Estimated by a model fitted to DFT

According to ML-predicted HSE06, a Hf atom occupying a Ga site next to Na substituting for Ga in wurtzite GaN (remark: shallow levels aren't counted) has a +1/0 charge-state transition energy above the VBM of 0.21 eV.

According to ML-predicted HSE06, the nearest-neighbour pair of Zn occupying one O site and substitutional Sn on the Zn site in zincite (ZnO) (remark: shallow levels aren't counted) has a transition level below conduction band (+1/0) of 0.17 eV.

According to estimated r2SCAN, Si-site Au with an adjacent Si vacancy in CoSi2 (space group Fm-3m) (fluorite-type) has a rate-limiting migration barrier of 1.77 eV.

According to ML-predicted HSE06, an O atom at an interstitial site beside Be substituting for B in cubic BN has a binding energy of the -1 complex of 0.42 eV.

At the ML-HSE06 level, a complex of tantalum at a hafnium site and a Ti_Hf substitution in monoclinic HfO2 (space group P21/c) shows a neutral complex dissociation energy of 1.16 eV.

According to ML-predicted HSE06, a nearest-neighbor pair of a potassium atom at an interstitial site and zinc in place of one molybdenum atom in 2H-MoS2 has a binding energy for Zn_Mo(-2) + K_i(+1) → Zn_Mo–K_i(-1) of 1.06 eV.

According to estimated HSE06, the Cu_Be-Sr_Be pair in wurtzite BeO (remark: shallow levels aren't counted) has a thermodynamic charge transition level (-1/-3) from the valence band of 9.08 eV.

According to ML-estimated HSE06, Zr substituting for Al directly beside one Te atom in place of a host O atom in corundum (Al2O3) has a binding energy (positive if they attract) (Fermi level at mid-gap) of 0.46 eV.

At the estimated HSE06 level, O on P's site next to a vacancy of P in zinc-blende InP (space group F-43m) (remark: shallow levels aren't counted) shows a (+2/0) level measured from the valence band maximum of 0.74 eV.

According to ML-hybrid DFT (HSE06), La on Al's site next to interstitial vanadium (V, which isn't a vacancy) in wurtzite AlN (space group P63mc) (remark: shallow levels aren't counted) has a transition level above valence band (+3/+2) of 1.59 eV.

According to surrogate HSE06, a complex of substitutional aluminum on the carbon sublattice and an extra, interstitial oxygen atom in diamond (C) has a neutral binding energy of 2.07 eV.

At the surrogate HSE06 level, the Be_Al-Co_i pair in rhombohedral LaAlO3 shows a binding energy (positive if they attract) (between neutral defects) of 4.41 eV.

According to surrogate HSE06, the Si_Ti substitutional defect and substitutional Mg on the Ti site side by side in anatase (TiO2) has a defect-pair binding energy for Mg_Ti(-2) + Si_Ti(0) → Mg_Ti–Si_Ti(-2) of 0.18 eV.

According to estimated HSE06, Co on interstitial sites with charge +2 in β-Ga2O3 has a migration barrier of 0.34 eV.

At the ML-predicted r2SCAN level, C_O bound to a nearest-neighbour O vacancy with charge +2 in ZrO2 (space group P42/nmc) (tetragonal) shows a migration enthalpy of 1.61 eV.

According to ML-predicted HSE06, a nearest-neighbor pair of a H_i interstitial and Mg on the Ge site in zinc-blende SiGe (space group F-43m) (an ordered alloy) (remark: shallow levels aren't counted) has a transition level above valence band (+1/-1) of 0.07 eV.